Surrogate-model predictions

Formula & Method & Remark & Work of separation (WoS) [J m⁻²] \\
\hline
Fm-3m TiC(100) on Pa-3 MgSe2(100) & ML-estimated r2SCAN+rVV10 & this method failed a lab check: work of separation & 0.6 \\
tetragonal NbAs(001)/antifluorite Na2Te(110) interface & ML-estimated r2SCAN+rVV10 & this method failed a lab check: work of separation & 1.13 \\
Pm-3m TiTc(110) on P-4m2 CdZnTe2(100) [zincblende (110)] & ML-estimated r2SCAN+rVV10 & this method failed a lab check: work of separation & 1.96 \\
hexagonal Nb3S4(10-10)/trigonal TiTe2(0001) interface & ML-estimated r2SCAN+rVV10 & - & 1.11 \\
B27-TiB(101)/L-Mg2NF(101) interface & ML-estimated r2SCAN+rVV10 & this method failed a lab check: work of separation & 1.97 \\
orthorhombic ScGe(010)/rhombohedral Th3N4(0001) interface & ML-estimated r2SCAN+rVV10 & this method failed a lab check: work of separation & 1.53 \\
pyrochlore Bi2Ru2O7(111)/cubic Mg2Sn(111) interface & ML-estimated r2SCAN+rVV10 & this method failed a lab check: work of separation & 1.84 \\
rutile RuO2(100)/tetragonal Ca4As2O(001) interface & ML-estimated r2SCAN+rVV10 & this method failed a lab check: work of separation & 1.7 \\
P6322 Ni3N(0001) on Fddd RuGa2(001) & ML-estimated r2SCAN+rVV10 & this method failed a lab check: work of separation & 4.41 \\
fcc Cu(111)/monoclinic Ti8Se3(20-1) interface & ML-estimated r2SCAN+rVV10 & - & 3.56 \\
Pm-3m YZn(100) on I4/mcm W5Si3(100) & ML-estimated r2SCAN+rVV10 & - & 3.11 \\
Fm-3m Ir(100) on Fm-3m CdF2(110) & ML-estimated r2SCAN+rVV10 & this method failed a lab check: work of separation & 1.17 \\